Estimated by a model fitted to DFT

crystal	method	remark	ideal work of separation [J m⁻²]
cubic YIr2(111)/monoclinic ZnSiO3(100) interface	ML-estimated r2SCAN+rVV10	this method failed a lab check: work of separation	3.26